Machine-learned estimates follow: all values approximate what the named method would give, and none is a calculation or measurement. Some random noise has been added.

For TiAl3 on Si(111) with substitutional Sb at the interface (remark: an idealized interface), the bulk-to-interface segregation energy at the estimated r2SCAN level of theory is -1.4 eV.
Note on one Cl atom in an interstitial position at the plane of contact between Rh (fcc) and Si(001) (remark: an idealized interface): energy of segregation (dopant at the optimal interface site minus dopant in the semiconductor) with estimated r2SCAN is -2.5 eV.
In estimated r2SCAN, the solute segregation energy (energy with the dopant at its preferred interface site less that with it in the semiconductor) associated with the Pd interstitial at the boundary between Si(001) and a film of amorphous Ga0.9Al0.1O1.5 (remark: an idealized interface; a learned potential made the glass) is about 0.1 eV.
If estimated r2SCAN is used for the Co_i defect placed at the Sn-on-SiGe(110) interface (remark: an idealized interface), the resulting segregation energy per dopant atom is -1.3 eV.
The estimated r2SCAN prediction for the solute segregation energy (energy with the dopant at its preferred interface site less that with it in the semiconductor) of one Se atom in place of a host Si atom at an interface site in the NbPt2/Si(111) stack (remark: an idealized interface) is -1.47 eV.
With exchange and correlation described by estimated r2SCAN, the energy of segregation (dopant at the optimal interface site minus dopant in the semiconductor) for the PtGe/Si(111) heterointerface hosting interstitial Au (remark: an idealized interface) is about -2.07 eV.
Question: For VIr on Si(111) with Sn at a site normally held by Si at the interface (remark: an idealized interface), what is the dopant segregation energy (best interface site relative to the semiconductor interior, negative if the interface is preferred) in estimated r2SCAN? Answer: about -0.49 eV.
In the estimated r2SCAN description of the WSi2 (MoSi2 type)/SiGe(110) interface with the Be_Si substitutional defect (remark: an idealized interface), the minimum segregation energy (interface minus semiconductor interior, at the most favourable site) is -1.1 eV.
Note that the estimated r2SCAN segregation energy for the W_i defect at the interface of Mg (hcp) on Si(001) (remark: an idealized interface) is -1.8 eV.
